## melt-quenched amorphous B0.77Al0.23O0.586N0.61
ML-r²SCAN results
remark: a learned potential made the glass
DC dielectric constant: 5.70